| crystal | space group | case | method | remark | result |
|---|---|---|---|---|---|
| pentatantalum trisilicide/zinc oxide (10-10) stack | - | - | ML-r²SCAN with HSE06 band edges | this method failed a lab check | electron barrier height -0.1 eV |
| Zr4TiC2N3 | C2/m, monoclinic | (0 0 1) surface | ML-r2SCAN | - | surface energy per unit area 2.3 J/m² |
| GaAl2PC4 | Pmn21, orthorhombic | (0 1 0) surface | ML-r²SCAN+rVV10 | - | surface energy per unit area 1.7 J/m² |
| Pbcm PbO(100) on Pm-3m Na3OCl(100) | - | - | ML-r²SCAN+rVV10 with HSE06 band edges | - | ΔE_v (film relative to the substrate) 0.1 eV |
| Hf4Pt6Se5O25 | Cmcm | - | ML-r²SCAN+rVV10 | - | hole effective mass 2.4 m_0 |
| P-62m Pd2Si(11-21) on Pm-3m TiIr3(111) | - | - | ML-r²SCAN+rVV10 | this method failed a lab check | W_sep 4.2 J/m² |
| Ag2PtIn | P4/mmm, tetragonal | - | ML-PBEsol | - | bulk modulus K 137 GPa |
| Sc4Mn3Cr2C3 | Pnma, orthorhombic | - | ML-r2SCAN | - | shear elastic modulus 78 GPa |
| MnIr5Al6 | Cmmm, orthorhombic | - | ML-r2SCAN | - | plasma frequency 3.9 eV |
| Zn6Se5Te | C2/m, monoclinic | (1 0 0) surface | ML-r2SCAN | - | surface energy per unit area 0.2 J/m² |
| Te3CO12 | C2221, orthorhombic | - | ML-r²SCAN+rVV10 | - | predicted energy gap 1.3 eV |
| Rh2TcGe | Cmcm, orthorhombic | (0 1 0) surface | ML-r2SCAN | - | adsorption energy of NH3 calculated with the r²SCAN functional -0.9 eV |
| titanium carbide/silicon(001) stack | - | - | ML-r²SCAN with HSE06 band edges | this method failed a lab check | electron barrier height 0.3 eV |
| Na2AgCl5 | I4mm, tetragonal | - | ML-r²SCAN+rVV10 | - | hole effective mass 1.7 m_0 |
| ordered Hf0.5Zr0.5O2 | C2/m, monoclinic | (0 1 0) surface | ML-r2SCAN | - | ionization energy 6.7 eV |
| 52.7Al2O3-47.3MgO glass (mol%) | - | - | ML-r2SCAN | a learned potential made the glass | static dielectric constant ε_0 9 |